ML-r2SCAN+rVV10 with HSE06 band edges predicts that the α-In2Se3 monolayer (octahedral In down)/Nb(100) interface (remark: this method failed a lab check) has an n-type Schottky barrier height of 0.08 eV. ML-HSE06+SOC gives the Al0.9375Ga0.0625N/In0.125Al0.625Ga0.25N interface, (0001) orientation, at the in-plane lattice constant of Al0.1875Ga0.8125N (remark: this method failed a lab check) a ΔE_c (In0.125Al0.625Ga0.25N relative to Al0.9375Ga0.0625N) of -0.95 eV.